Surrogate-model predictions (not calculations)

formula	space group	functional	remark	estimated electronic band gap [eV]
CeSb2O4Se	P1, triclinic	ML-hybrid DFT (HSE06)	-	1.1
MgV3O(PO4)3	P2_1, monoclinic	ML-hybrid DFT (HSE06)	-	2.4
Gd2O2(CN2)	P-3m1	ML-GW (G₀W₀@r²SCAN)	-	5.8
Na2Mg2Ru7Zn2N6	P4/nmm, tetragonal	ML-hybrid DFT (HSE06)	-	0.0
Yb4ZnO7	C2/m, monoclinic	ML-hybrid DFT (HSE06)	-	4.1
(FeBr6)(Br2)	P-1, triclinic	ML-hybrid DFT (HSE06)	-	1.3
CsKLiBP2	C2/m, monoclinic	ML-hybrid DFT (HSE06)	-	2.6
Cs4Zr19N23	P-31m, trigonal	ML-hybrid DFT (HSE06)	-	0.0
LaCeH2I4	P-6m2, hexagonal	ML-hybrid DFT (HSE06)	-	3.6
Rb2Hg(TeO3)2	P-1, triclinic	ML-hybrid DFT (HSE06)	-	4.0
PrAlN2	Pbca, orthorhombic	ML-hybrid DFT (HSE06)	4f levels left out	3.1
HgCdTc2O8	C2/m	ML-hybrid DFT (HSE06)	-	2.4
Li3Be7Ga3TeSe12	P212121	ML-hybrid DFT (HSE06)	-	3.4
Lu9TaSb2O21	P-3, trigonal	ML-hybrid DFT (HSE06)	-	5.1
LaCrSi26Ge7	P1	ML-hybrid DFT (HSE06)	-	0.4
MnZrF6	Fm-3m	ML-hybrid DFT (HSE06)	-	6.0
C13H15Cl2NO2	P-1, triclinic	ML-hybrid DFT (HSE06)	-	4.1
Cs2Lu6Cd3PoO15	P1, triclinic	ML-DD-RSH-CAM with spin-orbit coupling	-	4.3
LaCd2Hg2O2F7	P2_1/c, monoclinic	ML-hybrid DFT (HSE06)	-	3.0
SrMn2Zn2InCo2P4	P4mm, tetragonal	ML-hybrid DFT (HSE06)	-	0.0
LaCu2AsN	Cmcm, orthorhombic	ML-hybrid DFT (HSE06)	-	0.0
Zn7CoSe8	F-43m, cubic	ML-hybrid DFT (HSE06)	-	2.6
La3Cu4Te2S6	P2_1/m, monoclinic	ML-hybrid DFT (HSE06)	-	0.0
Fr2SrTa2O7	I4/mmm, tetragonal	ML-DD-RSH-CAM with spin-orbit coupling	-	4.9
Sr5Bi2O2	P4/mmm, tetragonal	ML-GW (G₀W₀@r²SCAN)	-	1.5
Mg2TiGe3Se8	Cc, monoclinic	ML-hybrid DFT (HSE06)	-	1.1
Tl2CaS2	R-3m, rhombohedral	ML-DD-r²SCANH with spin-orbit coupling	-	1.9
Cr15Ta16O84(SeO4)	R3m	ML-hybrid DFT (HSE06)	-	3.2
Ca2C3	C2/m, monoclinic	ML-hybrid DFT (HSE06)	-	1.7
Zn2PdIrS5	P-1, triclinic	ML-hybrid DFT (HSE06)	-	0.2
Ga2TiS5	Cmcm, orthorhombic	ML-hybrid DFT (HSE06)	-	1.1
MgTiRhIn	F-43m, cubic	ML-HSEsol	-	1.0